Rough figures, taken from calculations and perturbed at random.

As for P-4m2 Si3Ge(210) [diamond structure (310)] on I-42d AgGaSe2(110), the conduction offset (film less substrate) with approximate r2SCAN+rVV10 with HSE06 band edges comes out at 0.75 eV.
If approximate r2SCAN+rVV10 with HSE06 band edges is used for P63mc InN (11-20) on top of P42/mnm GeO2 (110), the resulting valence offset (film less substrate) is about 1.21 eV.
Next is a complex of the fluorine interstitial and gold at a substitutional site (F(i)–Au(Si)) in silicon, where approximate hybrid DFT (HSE06) puts the transition level above valence band (0/-1) at about 1.00 eV.
In approximate hybrid DFT (HSE06), the transition level above valence band (+1/0) associated with a complex of the hydrogen interstitial and a substitutional aluminum impurity at the titanium site (H(i)–Al(Ti)) in anatase (titanium dioxide) is about 0.78 eV.
Within approximate hybrid DFT (HSE06), the transition level below conduction band (+3/+2) for As on Si's site next to interstitial C in 4H-SiC (P63mc) comes to 3.14 eV.
Result for interstitial C next to interstitial F in diamond cubic Si (Fd-3m), approximate hybrid DFT (HSE06) level, binding energy (positive if they attract) (between neutral defects): about 2.20 eV.
With the approximate DFT (r2SCAN) functional, the binding energy (positive if they attract) (Si_C(0) + O_i(-2) → Si_C–O_i(-2)) for a complex of the oxygen interstitial and silicon on the carbon site (O(i)–Si(C)) in 4H-silicon carbide works out to about 0.31 eV.
For P-3m1 HfSe2(0001) on Fm-3m PbSe(111), approximate r2SCAN+rVV10 with HSE06 band edges gives the valence offset (film less substrate) as about -0.8 eV.
Evaluating the upper bound on the migration barrier (in all three dimensions) for diffusion of interstitial ruthenium in zirconia (P21/c, monoclinic, q = +4, unpaired electrons: 2) with approximate DFT (r2SCAN) gives 2.71 eV.
We report the approximate DFT (r2SCAN) solute-vacancy binding energy (positive if they attract) for Cr migration by the vacancy mechanism in Mo (Im-3m, bcc, on Mo's site, paired with a vacancy of Mo) as 0.1 eV.
We consider the InxAl1−xSb (x = 0.25)/InxAl1−xSb (x = 0.5625) interface on a (001) In0.5625Al0.4375Sb substrate, for which the approximate HSE06+SOC hole barrier from the first layer into the second is -0.1 eV.
